Machine-learning estimates, not calculations

1. ZB GaAs, As on Ga's site next to a vacancy of Ga: ML-estimated HSE06 fixed-charge binding energy for As_Ga(+2) + v_Ga(-1) → As_Ga–v_Ga(+1) 0.99 eV
2. wurtzite GaN (P63mc), Li on Ga's site next to Sn on Ga's site: surrogate HSE06 binding energy (positive if they attract) (Li_Ga(-2) + Sn_Ga(+1) → Li_Ga–Sn_Ga(-1)) 1.01 eV
3. litharge-type SnO, La occupying one Sn site as a nearest neighbour of an interstitial Li atom: ML-estimated HSE06 energy released by the reaction La_Sn(-1) + Li_i(+1) → La_Sn–Li_i(0) 0.44 eV
4. Hf0.5Zr0.5O2 in hafnia's polar orthorhombic form, with Hf and Zr in alternate (001) planes, H_i defect directly beside S on the O sublattice: estimated HSE06 charge-neutral pair binding energy 0.27 eV
5. wurtzite AlN, interstitial Cr beside a missing N atom: surrogate HSE06 binding energy (positive if they attract) (v_N(+1) + Cr_i(+2) → v_N–Cr_i(+3)) -0.29 eV
6. silicon, one P atom in place of a host Si atom paired with the Fe interstitial at nearest-neighbour distance: surrogate HSE06 binding energy (positive if they attract) (P_Si(+1) + Fe_i(+1) → P_Si–Fe_i(+2)) -0.47 eV
7. 2H-MoS2, single Ta atom replacing Mo directly beside Ta on the Mo sublattice: ML-predicted HSE06 binding energy (positive if they attract) (between neutral defects) -0.18 eV
8. β-Si3N4, Ca on Si's site next to P on Si's site: ML-predicted HSE06 energy released by the reaction Ca_Si(0) + P_Si(+1) → Ca_Si–P_Si(+1) 0.84 eV
9. bulk 2H-WSe2, nearest-neighbor pair of tellurium at a selenium site and lanthanum replacing a tungsten atom: surrogate HSE06 binding energy (positive if they attract) (between neutral defects) 0.19 eV
10. diamond-cubic Ge (Fd-3m), F_i-K_i pair: ML-predicted HSE06 binding energy associated with F_i(-1) + K_i(+1) → F_i–K_i(0) 0.58 eV
11. beta-Ga2O3, C at an O site paired with a Se atom occupying an O site: surrogate HSE06 energy gain upon C_O(+4) + Se_O(0) → C_O–Se_O(+4) -0.12 eV
12. alpha-quartz SiO2 (P3221), Hf_Si-S_O pair: ML-HSE06 energy gain upon Hf_Si(0) + S_O(+2) + h⁺ → Hf_Si–S_O(+3) 2.34 eV
13. 2H-WS2, first-neighbour pair formed by substitutional In on the W site and the S monovacancy: ML-estimated HSE06 complex binding energy for total charge -2 0.55 eV
14. zinc-blende AlAs (F-43m), In on Al's site next to Mg on Al's site: ML-HSE06 binding energy (positive if they attract) (In_Al(0) + Mg_Al(-1) → In_Al–Mg_Al(-1)) -0.01 eV
15. zinc-blende InP, complex of C on the P sublattice and Ta on the In sublattice at nearest-neighbour separation: estimated HSE06 binding energy (positive if they attract) (C_P(-1) + Ta_In(+1) → C_P–Ta_In(0)) 0.47 eV
16. alpha-Al2O3 (R-3c), C_O-Cl_i pair: ML-predicted HSE06 complex binding energy, C_O(0) + Cl_i(+1) → C_O–Cl_i(+1) 2.91 eV
17. Si2N2O (Cmc21), O on the N sublattice and the Si interstitial on neighbouring sites: ML-HSE06 binding energy (positive if they attract) (O_N(-1) + Si_i(0) → O_N–Si_i(-1)) 3.91 eV
18. bulk hexagonal BN, Be_B-Y_B pair: ML-estimated HSE06 binding energy associated with Be_B(-1) + Y_B(0) → Be_B–Y_B(-1) 0.11 eV
19. 4H-SiC (P63mc), H_i defect with a single Hf atom replacing C as its nearest neighbour: ML-predicted HSE06 binding energy (positive if they attract) (between neutral defects) 1.85 eV
20. monoclinic HfO2, one Si atom in place of a host Hf atom and the P_O substitutional defect side by side: surrogate HSE06 association energy for P_O(+7) + Si_Hf(0) → P_O–Si_Hf(+7) 2.85 eV
21. MgO (Fm-3m), nearest-neighbour pair of Ag at a site normally held by Mg and a single B atom replacing Mg: surrogate HSE06 binding energy, neutral complex from neutral partners 4.4 eV
22. InGaZnO4 (P2/m), nearest-neighbor pair of O at an In site and Ge on the In site, an ordered alloy: ML-estimated HSE06 binding energy (positive if they attract) (Fermi level at the valence band's top) -0.17 eV
23. wurtzite ZnO, complex of substitutional Lu on the Zn site and Mo occupying one Zn site at nearest-neighbour separation: surrogate HSE06 binding energy of the pair in charge state +4 -1.32 eV
24. monoclinic ZrO2, nearest-neighbor pair of a H interstitial and P on the O site: ML-estimated HSE06 energy lowering upon pairing, P_O(+3) + H_i(+1) → P_O–H_i(+4) 0.17 eV